# Neural-network predictions for known or invented materials

amorphous Ta0.8Al0.2O1.9 on GaN was studied in ML-r2SCAN with hybrid band edges (remark: a learned potential made the glass; this method failed a lab check), where its CBO (insulator − the semiconductor) equals 1.44 eV.
Within ML-r2SCAN with hybrid band edges, Al0.6Ga0.4O1.5/SiGe (remark: a learned potential made the glass; this method failed a lab check) is found to have a CBO (insulator − the semiconductor) of 0.87 eV.
Al0.7Ga0.3O1.5/GaAs was studied in ML-r2SCAN with hybrid band edges (remark: a learned potential made the glass; this method failed a lab check), where its CBO (insulator − the semiconductor) equals 1.23 eV.
Within ML-r2SCAN with hybrid band edges, B0.5Ga0.5O0.91N0.39/GaN (remark: a learned potential made the glass; this method failed a lab check) is found to have a CBO (insulator − the semiconductor) of 2.06 eV.
Within ML-r2SCAN with hybrid band edges, amorphous B0.9Sc0.1O1.5 on GaN (remark: a learned potential made the glass; this method failed a lab check) is found to have a CBO (insulator − the semiconductor) of 4.42 eV.
DyO2/4H-SiC was studied in ML-r2SCAN with hybrid band edges (remark: a learned potential made the glass; this method failed a lab check; 4f levels left out), where its CBO (insulator − the semiconductor) equals 0.02 eV.
Si0.7Zn0.3O1.7/Si was studied in ML-r2SCAN with hybrid band edges (remark: a learned potential made the glass; this method failed a lab check), where its CBO (insulator − the semiconductor) equals 1.69 eV.
amorphous Ta0.7Zr0.3O2.35 on 4H-SiC was studied in ML-r2SCAN with hybrid band edges (remark: a learned potential made the glass; this method failed a lab check), where its CBO (insulator − the semiconductor) equals 0.34 eV.
Al0.5Ta0.5O1.71N0.19/InGaAs2 was studied in ML-r2SCAN with hybrid band edges (remark: a learned potential made the glass; this method failed a lab check), where its CBO (insulator − the semiconductor) equals 2.28 eV.
Si0.8Al0.2O1.38N0.35/monolayer WSe2 was studied in ML-r2SCAN with hybrid band edges (remark: a learned potential made the glass; this method failed a lab check), where its CBO (insulator − the semiconductor) equals 1.91 eV.
Within ML-r2SCAN with hybrid band edges, Tm0.8Ge0.2O1.6/4H-SiC (remark: a learned potential made the glass; this method failed a lab check; 4f levels left out) is found to have a CBO (insulator − the semiconductor) of 0.21 eV.
Within ML-r2SCAN with hybrid band edges, HfN0.8O0.8/monolayer WSe2 (remark: a learned potential made the glass; this method failed a lab check) is found to have a CBO (insulator − the semiconductor) of 0.97 eV.
amorphous Al0.8Hf0.2S0.97N0.42 on monolayer MoS2 was studied in ML-r2SCAN with hybrid band edges (remark: a learned potential made the glass; this method failed a lab check), where its CBO (insulator − the semiconductor) equals 1.55 eV.
Ga2Zn2O5/4H-SiC was studied in ML-r2SCAN with hybrid band edges (remark: a learned potential made the glass; this method failed a lab check), where its CBO (insulator − the semiconductor) equals -1.35 eV.
NbTmO4/4H-SiC was studied in ML-r2SCAN with hybrid band edges (remark: a learned potential made the glass; this method failed a lab check; 4f levels left out), where its CBO (insulator − the semiconductor) equals -0.23 eV.
Within ML-r2SCAN with hybrid band edges, Ba0.1Mg0.9O/GaN (remark: a learned potential made the glass; this method failed a lab check) is found to have a CBO (insulator − the semiconductor) of 1.12 eV.
B0.9Ta0.1Te1.6/4H-SiC was studied in ML-r2SCAN with hybrid band edges (remark: a learned potential made the glass; this method failed a lab check), where its CBO (insulator − the semiconductor) equals 0.72 eV.
Be0.5Ta0.5O1.5Sb0.17/GaN was studied in ML-r2SCAN with hybrid band edges (remark: a learned potential made the glass; this method failed a lab check), where its CBO (insulator − the semiconductor) equals 1.28 eV.
amorphous P0.8Sc0.2O2.3 on monolayer WS2 was studied in ML-r2SCAN with hybrid band edges (remark: a learned potential made the glass; this method failed a lab check), where its CBO (insulator − the semiconductor) equals 2.59 eV.
Within ML-r2SCAN with hybrid band edges, Zn0.9N0.1O1.05/GaN (remark: a learned potential made the glass; this method failed a lab check) is found to have a CBO (insulator − the semiconductor) of -0.50 eV.
amorphous Hf0.8Y0.2O1.38N0.35 on 4H-SiC was studied in ML-r2SCAN with hybrid band edges (remark: a learned potential made the glass; this method failed a lab check), where its CBO (insulator − the semiconductor) equals 0.30 eV.
amorphous Ti0.9Zr0.1O1.22N0.52 on GaN was studied in ML-r2SCAN with hybrid band edges (remark: a learned potential made the glass; this method failed a lab check), where its CBO (insulator − the semiconductor) equals 0.10 eV.
amorphous CaZrO3 on monolayer MoSe2 was studied in ML-r2SCAN with hybrid band edges (remark: a learned potential made the glass; this method failed a lab check), where its CBO (insulator − the semiconductor) equals 2.85 eV.
La0.6Zr0.4O1.7/GaN was studied in ML-r2SCAN with hybrid band edges (remark: a learned potential made the glass; this method failed a lab check), where its CBO (insulator − the semiconductor) equals 1.72 eV.
AlYO3/monolayer WS2 was studied in ML-r2SCAN with hybrid band edges (remark: a learned potential made the glass; this method failed a lab check), where its CBO (insulator − the semiconductor) equals 2.73 eV.
Within ML-r2SCAN with hybrid band edges, Al0.7Zn0.3O1.35/4H-SiC (remark: a learned potential made the glass; this method failed a lab check) is found to have a CBO (insulator − the semiconductor) of 0.07 eV.
Within ML-r2SCAN with hybrid band edges, Al0.8Sr0.2O1.2N0.13/GaN (remark: a learned potential made the glass; this method failed a lab check) is found to have a CBO (insulator − the semiconductor) of 2.23 eV.
amorphous Tm0.6Zr0.4O1.7 on monolayer WSe2 was studied in ML-r2SCAN with hybrid band edges (remark: a learned potential made the glass; this method failed a lab check; 4f levels left out), where its CBO (insulator − the semiconductor) equals 2.16 eV.
Within ML-r2SCAN with hybrid band edges, amorphous Sr0.8Sc0.2O1.1 on Si (remark: a learned potential made the glass; this method failed a lab check) is found to have a CBO (insulator − the semiconductor) of 1.10 eV.
Ta2O5/SiGe3 was studied in ML-r2SCAN with hybrid band edges (remark: a learned potential made the glass; this method failed a lab check), where its CBO (insulator − the semiconductor) equals 1.19 eV.
Within ML-r2SCAN with hybrid band edges, Hf0.7Lu0.3O1.85/monolayer WSe2 (remark: a learned potential made the glass; this method failed a lab check) is found to have a CBO (insulator − the semiconductor) of 1.87 eV.
Sr0.5Ta0.5O1.07N0.46/4H-SiC was studied in ML-r2SCAN with hybrid band edges (remark: a learned potential made the glass; this method failed a lab check), where its CBO (insulator − the semiconductor) equals 0.10 eV.